Rough figures, taken from calculations and perturbed at random

crystal & space group & case & theory & remark & result \\
\hline
SiC & P63mc & vacancy-mediated sulfur diffusion, 4H, on Si's site, paired with a vacancy of Si, charge +1, unpaired electrons: 1 & approximate r2SCAN & - & activation energy for migration (within the (0 0 1) plane) 6.02 eV \\
monoclinic HfO2 & - & Sr on Hf's site next to Zr on Hf's site & approximate HSE06 & the host may rearrange around Sr_Hf–Zr_Hf(+2); the host may rearrange around Sr_Hf(+2) & energy gain upon Sr_Hf(+2) + Zr_Hf(0) → Sr_Hf–Zr_Hf(+2) -0.42 eV \\